{"compound": "monoclinic ScNbO4 (scandium niobate)", "space_group": "P2/c", "method": "ML-r²SCAN", "ω_LO,max at Γ [cm⁻¹]": 844}
{"compound": "hexagonal AlMg2PTe2", "space_group": "P6_3mc", "method": "ML-HSE", "estimated band-gap energy (incl. SOC) [eV]": 2.13}
{"compound": "orthorhombic Al2AuHf5PdZn3", "space_group": "Cmmm", "method": "ML-r²SCAN", "maximum Drude plasma frequency [eV]": 3.27}
{"compound": "trigonal Fe12Ga12HfRh2Ti7", "space_group": "P3m1", "method": "ML-r²SCAN", "E [GPa]": 200}
{"compound": "rhombohedral Fe3La3Ni2ScZr", "space_group": "R3m", "method": "ML-r²SCAN", "R(550 nm) [%]": 56.8}
{"compound": "Gd3Nb2VO12", "space_group": "P21", "method": "ML-r²SCAN", "cohesion energy [eV/atom]": 6.85}
{"compound": "Nb(110) on a MgO(001) substrate", "method": "ML-r²SCAN+rVV10", "remark": "this method failed a lab check", "wetting angle [deg]": 129}
{"compound": "monoclinic Ca5I12Sr", "space_group": "C2/m", "method": "ML-r²SCAN + SOC", "bandgap (r2SCAN, SOC included) [eV]": 3.69}